| crystal | symmetry | theory | tensile modulus [GPa] |
|---|---|---|---|
| SrAu7TcBi7F48 | P1 | ML-r2SCAN+rVV10 | 35 |